- ZnSn(SO₄)₃ (#161): ML-r2SCAN meta-GGA static ε_r 6.6